In2PdRhBa (R3m) by ML-DFT-r2SCAN -> intensity reflection coefficient at 633 nm 58.7 %
TaTi2Zr (P4/mmm) by ML-DFT-r2SCAN -> intensity reflection coefficient at 633 nm 53.8 %
NbSi3Cr4 (P4/mmm) by ML-DFT-r2SCAN -> intensity reflection coefficient at 633 nm 53.9 %
IrNd3S2 (Pma2) by ML-r²SCAN+rVV10 -> intensity reflection coefficient at 633 nm 30.0 %
IrCrTiHf (F-43m) by ML-DFT-r2SCAN -> intensity reflection coefficient at 633 nm 53.9 %
Pt3NiS4 (Ccc2) by ML-DFT-r2SCAN -> intensity reflection coefficient at 633 nm 47.0 %
Sr2Rh3IrSi4 (P-4m2) by ML-DFT-r2SCAN -> intensity reflection coefficient at 633 nm 51.4 %
Zn9Cu2Ba (I4_1/amd) by ML-DFT-r2SCAN -> intensity reflection coefficient at 633 nm 68.5 %